| Formula | Symmetry | Case | Functional | Remark | (+/0) level relative to the valence band maximum [eV] |
|---|---|---|---|---|---|
| InSbO4 | P2/c | N on the O site | ML-r2SCAN with HSE06 band edges | further charges may be stable | 1.07 |
| TaNbSb2O10 | P4/mmm | Sb on Nb's site | ML-DD-RSH-CAM | further charges may be stable | 1.28 |
| Ba3MgSb2O9 | P63/mmc | N on the O site | ML-r2SCAN with HSE06 band edges | further charges may be stable | 0.80 |
| MgTe | P63/mmc | Cl on the Te site | ML-HSE | further charges may be stable | 1.51 |